Task: estimate the ML-r2SCAN+rVV10 result for a-C:H (31 at.% H, 3.318 g/cm3) (remark: a learned potential made the glass).
Answer: formation energy 0.4 eV/atom

Q: What does ML-r2SCAN+rVV10 give for amorphous Ge31Se32Te37 (remark: a learned potential made the glass)?
A: The formation energy is -0.1 eV/atom.

Task: estimate the ML-r2SCAN+rVV10 result for a-Ge–Si–Sb–Te (11 at.% Ge, 17 at.% Si, 18 at.% Sb and 54 at.% Te) (remark: a learned potential made the glass).
Answer: formation energy 0.0 eV/atom

Task: estimate the ML-DFT-r2SCAN result for a-Mo–Ti–N (41 at.% Mo, 16 at.% Ti and 43 at.% N) (remark: a learned potential made the glass).
Answer: formation energy -0.6 eV/atom

Q: What does ML-DFT-r2SCAN give for Co–Zr–Si–B metallic glass (65 at.% Co, 7 at.% Zr, 9 at.% Si and 19 at.% B) (remark: a learned potential made the glass)?
A: The formation energy is -0.1 eV/atom.

Task: estimate the ML-r2SCAN+rVV10 result for amorphous Ga56Si25Ge16Sr3 oxide (remark: a learned potential made the glass).
Answer: formation energy -2.2 eV/atom

Task: estimate the ML-r2SCAN+rVV10 result for amorphous Si71Co29 oxynitride with 42% N (remark: a learned potential made the glass).
Answer: formation energy -1.9 eV/atom

Task: estimate the ML-r2SCAN+rVV10 result for a-InZrSrO<sub>x</sub> (In:Zr:Sr = 61:22:17) (remark: a learned potential made the glass).
Answer: formation energy -2.5 eV/atom

Task: estimate the ML-r2SCAN+rVV10 result for amorphous Sc78Si22 oxide (remark: a learned potential made the glass).
Answer: formation energy -3.6 eV/atom

Q: What does ML-r2SCAN+rVV10 give for a-MgTiHfO<sub>x</sub> (Mg:Ti:Hf = 48:30:22) (remark: a learned potential made the glass)?
A: The formation energy is -3.3 eV/atom.

Q: What does ML-r2SCAN+rVV10 give for a-SiC (atomic ratio Si:C = 73:27, 2.449 g/cm3) (remark: a learned potential made the glass)?
A: The formation energy is 0.3 eV/atom.

Task: estimate the ML-r2SCAN+rVV10 result for a-AlBaSiO<sub>x</sub> (Al:Ba:Si = 55:23:22) (remark: a learned potential made the glass).
Answer: formation energy -3.2 eV/atom

Task: estimate the ML-r2SCAN+rVV10 result for amorphous Al61Ca20B11La8 oxide (remark: a learned potential made the glass).
Answer: formation energy -3.2 eV/atom

Task: estimate the ML-r2SCAN+rVV10 result for a-Si-Al-O-N (cation ratio Si:Al = 80:20, N/(N+O) = 0.2) (remark: a learned potential made the glass).
Answer: formation energy -2.5 eV/atom

Task: estimate the ML-r2SCAN+rVV10 result for amorphous Sn47Ga44Ta9 oxide (remark: a learned potential made the glass).
Answer: formation energy -2.0 eV/atom

Task: estimate the ML-r2SCAN+rVV10 result for a-Al-Hf-Mg-O-N (cation ratio Al:Hf:Mg = 60:21:19, N/(N+O) = 0.13) (remark: a learned potential made the glass).
Answer: formation energy -3.0 eV/atom

Q: What does ML-r2SCAN+rVV10 give for a-Ge–Te–Se (18 at.% Ge, 38 at.% Te and 44 at.% Se) (remark: a learned potential made the glass)?
A: The formation energy is 0.0 eV/atom.

Task: estimate the ML-DFT-r2SCAN result for a-CoB (atomic ratio Co:B = 60:40) (remark: a learned potential made the glass).
Answer: formation energy 0.0 eV/atom

Q: What does ML-r2SCAN+rVV10 give for a-LaPSrO<sub>x</sub> (La:P:Sr = 38:38:24) (remark: a learned potential made the glass)?
A: The formation energy is -3.3 eV/atom.

Task: estimate the ML-r2SCAN+rVV10 result for a-SnAlSiO<sub>x</sub> (Sn:Al:Si = 81:11:8) (remark: a learned potential made the glass).
Answer: formation energy -1.9 eV/atom

Task: estimate the ML-r2SCAN+rVV10 result for a-Al-La-O-N (cation ratio Al:La = 75:25, N/(N+O) = 0.33) (remark: a learned potential made the glass).
Answer: formation energy -2.7 eV/atom

Task: estimate the ML-r2SCAN+rVV10 result for a-LaTiYO<sub>x</sub> (La:Ti:Y = 80:12:8) (remark: a learned potential made the glass).
Answer: formation energy -3.7 eV/atom

Task: estimate the ML-r2SCAN+rVV10 result for amorphous Si50Ca34P11Ni5 oxide (remark: a learned potential made the glass).
Answer: formation energy -3.0 eV/atom

Task: estimate the ML-r2SCAN+rVV10 result for a-TeZnHfO<sub>x</sub> (Te:Zn:Hf = 73:18:9) (remark: a learned potential made the glass).
Answer: formation energy -1.4 eV/atom